Machine-learning estimates, not calculations

Compound & Functional & Remark & Work of separation W_sep [J/m2] \\
\hline
film of cubic iron rhodium (100) on cubic strontium titanate (100) & ML-predicted r2SCAN+rVV10 & this method failed a lab check: work of separation & 2.44 \\
film of hexagonal yttrium diboride (11-20) on orthorhombic ruthenium diphosphide (101) & ML-predicted r2SCAN+rVV10 & this method failed a lab check: work of separation & 3.06 \\
film of tungsten(110) [Im-3m] on orthorhombic titanium monosilicide (110) & ML-predicted r2SCAN+rVV10 & - & 4.01 \\
film of hexagonal titanium(10-10) on orthorhombic Cu2SnTe3(010) & ML-predicted r2SCAN+rVV10 & - & 2.81 \\
film of cubic iridium(111) on hexagonal tantalum diboride (10-12) & ML-predicted r2SCAN+rVV10 & - & 4.62 \\
Pm-3m HfRu(111) on P-3m1 HfTe2(0001) & ML-predicted r2SCAN+rVV10 & - & 1.74 \\
Fm-3m Al(110) on P63/mmc Dy(0001) & ML-predicted r2SCAN+rVV10 & - & 2.52 \\
film of orthorhombic Ru5Si3(010) on tetragonal silver tetrafluoroaurate (110) & ML-predicted r2SCAN+rVV10 & this method failed a lab check: work of separation & 2.59 \\
film of orthorhombic zirconium monogermanide (001) on tetragonal Hf5Te4(110) & ML-predicted r2SCAN+rVV10 & - & 1.42 \\
film of cerium(111) on scheelite-structured calcium tungstate (001) & ML-predicted r2SCAN+rVV10 & this method failed a lab check: a work of adhesion's change between two substrates & 1.33 \\
film of cubic dititanium carbide (100) on hexagonal YCuO2(11-22) & ML-predicted r2SCAN+rVV10 & this method failed a lab check: work of separation & 2.2 \\
film of rhombohedral PdCoO2(01-15) on cubic nickel monoaluminide (110) & ML-predicted r2SCAN+rVV10 & - & 2.9 \\
I4/mmm Mn2Au(001) on P-62m TaN(10-11) & ML-predicted r2SCAN+rVV10 & - & 3.01 \\
film of tetragonal molybdenum disilicide (101) on cubic thorium monophosphide (100) & ML-predicted r2SCAN+rVV10 & - & 2.13 \\
film of hexagonal tantalum disilicide (0001) on orthorhombic ruthenium diboride (100) & ML-predicted r2SCAN+rVV10 & - & 4.02 \\
film of hexagonal titanium monoselenide (10-10) on trigonal beryllium fluoride (10-11) & ML-predicted r2SCAN+rVV10 & this method failed a lab check: work of separation & 0.82 \\
film of hexagonal zirconium diboride (10-11) on tetragonal trinickel phosphide (110) & ML-predicted r2SCAN+rVV10 & - & 3.12 \\
film of hexagonal Ta5N6(0001) on hexagonal AlTi4N3(0001) & ML-predicted r2SCAN+rVV10 & - & 2.85 \\
film of orthorhombic thorium disulfide (011) on orthorhombic Sr3GeO(100) & ML-predicted r2SCAN+rVV10 & - & 1.11 \\
Pb(111) on TiSi(110) (FeB structure) & ML-predicted r2SCAN+rVV10 & this method has passed no lab check, and failed one on pairs that react & 1.31 \\
Pnma Co2Si(100) on Pcca BiGaO3(100) & ML-predicted r2SCAN+rVV10 & this method failed a lab check: work of separation & 2.02 \\
film of cubic ScPt3(111) on cubic strontium chloride (111) & ML-predicted r2SCAN+rVV10 & this method failed a lab check: work of separation & 0.63 \\
film of cobalt(0001) on ζ-Fe2N-structured ditungsten carbide (101) & ML-predicted r2SCAN+rVV10 & this method has passed no lab check, and failed one on pairs that react & 4.45 \\
film of orthorhombic CaAg(111) on tetragonal cadmium diarsenide (110) & ML-predicted r2SCAN+rVV10 & this method failed a lab check: work of separation & 1.59 \\
Ibam Ti6Ge5(110) on P63/mmc AuSn(10-11) & ML-predicted r2SCAN+rVV10 & - & 2.18 \\
R-3m NaInSe2(01-12) on P-3m1 MgI2(0001) & ML-predicted r2SCAN+rVV10 & - & 0.17 \\
film of cubic VRh3(100) on hexagonal LaZn5(10-10) & ML-predicted r2SCAN+rVV10 & - & 3.89 \\
film of cubic gallium arsenide (111)B on hexagonal CaIn2P2(0001) & ML-predicted r2SCAN+rVV10 & - & 1.64 \\
film of cubic germanium(111) on orthorhombic La3TaO7(110) & ML-predicted r2SCAN+rVV10 & - & 1.57 \\
film of monoclinic PbTi3O7(100) on cubic barium zirconate (110) & ML-predicted r2SCAN+rVV10 & - & 0.71 \\
I4/mmm WSi2(110) on Pnma CoB(001) & ML-predicted r2SCAN+rVV10 & - & 4.13 \\
film of cubic LuPd(110) on cubic zinc selenide (110) & ML-predicted r2SCAN+rVV10 & this method failed a lab check: work of separation & 1.57 \\